Machine-learning estimates, not calculations

monoclinic HfO2 (P21/c), Na on Hf's site next to Si on Hf's site by estimated hybrid DFT (HSE06) => binding energy (positive if they attract) (Na_Hf(0) + Si_Hf(0) → Na_Hf–Si_Hf(0)) 1.48 eV